Machine-learning estimates for possibly hypothetical materials:

1T-TaSe$_2$/single-layer PbI$_2$ junction by ML-r2SCAN+rVV10 with HSE06 band edges (remark: this method failed a lab check) → electron injection barrier 0.7 eV
two-layer CrPS$_3$ by ML-r2SCAN+rVV10 (remark: this method failed a lab check) → W$_{sep}$ 0.27 J/m²
As$_{15}$MoO$_{40}$F (space group C2) by ML-r2SCAN meta-GGA → estimated VBM–CBM gap 2.1 eV
non-crystalline In$_{0.79}$La$_{0.21}$O$_{1.5}$ by ML-r2SCAN+rVV10 (remark: a learned potential made the glass) → ρ 6.7 g/cm³
Eu$_2$ZnCoO$_6$ (space group P2$_1$/c) by ML-r2SCAN meta-GGA → E$_{form}$ -2.2 eV per atom
Ag$_4$O$_7$F (space group Imm2) by ML-r2SCAN meta-GGA → estimated VBM–CBM gap 0.0 eV
CaBiVO$_5$ (space group Pbca), (001)-oriented surface by ML-r2SCAN meta-GGA → r2SCAN-calculated hydrogen adsorption energy ΔE_H 0.1 eV
Mn3Sn3Pb6S11 (space group P21/m) by ML-r2SCAN+rVV10 → E$_{form}$ -0.7 eV per atom
TaV$_6$Fe$_4$RhO$_{24}$ (space group P4$_2$nm) by ML-r2SCAN+U → G-modulus 62 GPa
B3 AlSb (110) on cubic CrN (100) by ML-r2SCAN+rVV10 (remark: this method failed a lab check) → ideal work of separation 0.9 J/m²
amorphous Sb31Ge14S55 by ML-r2SCAN with HSE06's shift (remark: a learned potential made the glass; this method failed a lab check) → estimated Tauc gap 1.4 eV
Cr (110) coating on wolframite-type MgWO$_4$ (010) by ML-r2SCAN+rVV10 with HSE06 band edges → electron injection barrier 0.5 eV
Na$_3$CaBiO$_5$ (space group C2/m), migration of the Ca interstitial, ion charge: 1, path: the easiest by ML-HSE06 on a learned potential's paths → activation energy for migration 0.7 eV
In$_{0.125}$Al$_{0.125}$Ga$_{0.75}$As/Al$_{0.3125}$In$_{0.6875}$As heterostructure on In$_{0.375}$Ga$_{0.625}$As(001) by ML-HSE06 + spin-orbit coupling (remark: this method failed a lab check) → CBM of In$_{0.6875}$Al$_{0.3125}$As relative to In$_{0.125}$Al$_{0.125}$Ga$_{0.75}$As 0.0 eV
CdS/Cd$_{0.375}$Zn$_{0.625}$Se heterostructure on MgSe(110) by ML-HSE06 + spin-orbit coupling (remark: this method failed a lab check) → VBM of CdS relative to Zn$_{0.625}$Cd$_{0.375}$Se -0.6 eV
interface between V$_5$Si$_3$ and GaN (0001) by ML-r2SCAN with HSE06 band edges (remark: this method failed a lab check) → electron injection barrier 0.8 eV
Si dissolved in Co (hcp) at 600 K by ML-r2SCAN meta-GGA → grain boundary segregation free energy -0.3 eV
Pt$_8$Si$_3$B (space group Cm), (10$\bar{2}$)-oriented surface by ML-r2SCAN meta-GGA → specific surface energy 1.5 J/m²
GeSbSe2Cl (space group P21/m) by ML-HSE06+D3 → ε(0) 34
Zn5Co3 (space group Cmmm), (310) surface by ML-RPBE → energy of adsorption of OH (GGA-RPBE) -0.2 eV
ErCu(TeO3)2Cl (space group P2_1/c) by ML-r2SCAN meta-GGA → high-frequency dielectric constant ε$_∞$ (r2SCAN) 4.2
La3RhPdNiSn3 (space group P-6) by ML-HSE06 hybrid DFT → estimated VBM–CBM gap 0.0 eV
black arsenic, Mn at infinite dilution by ML-r2SCAN+rVV10 → dissolution energy from the elemental solute 0.4 eV
cubic AuZn (110) on triclinic HfZrO$_4$ (001) [baddeleyite (001)] by ML-r2SCAN+rVV10 (remark: this method failed a lab check) → ideal work of separation 1.1 J/m²